Predictions of a model fitted to DFT (not calculations).

At the ML-GGA-PBEsol level, Sc2Se [P4/nmm] shows a shear modulus of 47.7 GPa. According to ML-r2SCAN+rVV10 with HSE06 band edges, the ML GaS/Mo(111) interface (remark: this method failed a lab check) has an electron barrier of 1.00 eV. At the ML-r²SCAN level, SrCaMg4BiSb3 [P3m1] shows a bulk modulus of 40.9 GPa. At the ML-r2SCAN+rVV10 level, the (2 0 -1) SbF3 surface [C2/m] (from the bulk band edges) shows an ionization potential of 7.73 eV. According to ML-r2SCAN+rVV10, SrGeSe2 [P4/mmm] has a predicted band gap of 0.43 eV. According to ML-r2SCAN+rVV10, cubic Sc4C3(100) with a cubic TiIr3(100) overlayer (remark: this method failed a lab check) has a work of separation of 3.72 J/m². At the ML-r²SCAN level, MnPt5Ge [P4/mmm] shows a formation energy of -0.48 eV/atom. At the ML-r2SCAN with hybrid band edges level, the a-Ga2Hf2O7/Si heterojunction (remark: a learned potential made the glass; this method failed a lab check) shows an electron barrier of 0.71 eV. At the ML-r²SCAN level, the (112) surface of ZrTiN2 [P4/mmm] shows a surface energy of 1.72 J/m2. At the ML-r²SCAN level, the V_Si⁰ defect in NbCrSi2 [Fm-3c] (μ_Si at the Si-rich limit) shows a formation energy of 0.64 eV. At the ML-r²SCAN level, Li8Ti12B32Br [P1] shows a formation energy of -0.83 eV/atom. At the ML-r2SCAN+rVV10 level, BiInS2 [R-3m] shows a shear modulus of 19.5 GPa. At the ML-r²SCAN level, LaMg4Sc5 [Cm] shows a plasma frequency of 2.10 eV. At the ML-r²SCAN level, the (1 1 0) Zr35WC18 surface [Cm] shows a surface energy of 2.06 J/m2. According to ML-r2SCAN+rVV10, Tb7HfSe12 [Pnnm] has a formation energy of -2.12 eV/atom. According to ML-HSE, Rb2ZnSeF2 [Pnma] has a predicted band gap of 3.66 eV. At the ML model of a dielectric-dependent hybrid+SOC level, the junction between Ba0.5Sr0.5HfO3 and SrSnO3 (substrate: Sr0.5Pb0.5TiO3(001)) (remark: this method failed a lab check) shows an electron barrier from the first layer into the second of -1.69 eV. According to ML-HSE, AgZn2InO4 [I-4] has a predicted band gap of 1.00 eV. According to ML-r²SCAN, Eu2Y9Ni16Sn3Pt2 [P-4m2] has a formation energy of -0.50 eV/atom. According to ML-r²SCAN, SrSnO2 [P21/c] has a hole mass of 0.93 m_e. According to ML-r²SCAN, Ti3Nb2Mo2 [P2/c] has a plasma frequency of 3.82 eV. At the ML-r²SCAN level, the (012) surface of MnCoB [Pnma] shows a surface energy of 2.60 J/m2. At the ML-r²SCAN level, Al3Ni in contact with a-ZrO2, with 4.5 interfacial O atoms per nm² (remark: a learned potential made the glass; this method failed a lab check) shows an effective work function of 3.56 eV. At the ML-r2SCAN+rVV10 level, a-B-Ge-Ti-Si-O (cation ratio B:Ge:Ti:Si = 54:18:16:12) (remark: a learned potential made the glass) shows a density of 2.55 g/cm³. At the ML-r2SCAN with hybrid band edges level, the a-Ga2Ti2O7/ML WSe2 heterojunction (remark: a learned potential made the glass; this method failed a lab check) shows an electron barrier of 0.15 eV. At the ML model of a dielectric-dependent hybrid+SOC level, the junction between β-(Al0.75In0.25)2O3 and β-(Al0.25Ga0.75)2O3 (substrate: β-Ga2O3(010)) (remark: this method failed a lab check) shows an electron barrier from the first layer into the second of -0.32 eV. At the ML-r2SCAN on a learned potential's paths level, O migration by the interstitial mechanism in Ga6O [P-31c] (path: the easiest) shows a migration barrier of 0.87 eV. According to ML-r²SCAN, LaGa2 in contact with CdTe(001) has an interface energy of -0.36 J/m². At the ML model of the study of a defect (r2SCAN, against HSE06's band edges) level, the H_i defect in CaTa2O6 [Pbcn] (remark: further charges may be stable) shows a defect's formation energy in mid-gap, under the growth that favours it of 0.35 eV. At the ML-HSE06, on the structure from r2SCAN+U level, Ba2La4CuPdO10 [Cmmm] shows an electronic permittivity of 4.53. According to ML-r2SCAN+rVV10, foordite SnNb2O6(100) with an AlB2-type ThNi2(0001) overlayer (remark: this method failed a lab check) has a work of separation of 1.97 J/m². At the ML-r2SCAN+U level, CrGa2FeCo3TeO14 [P-1] shows a hole mass of 6.2 m_e.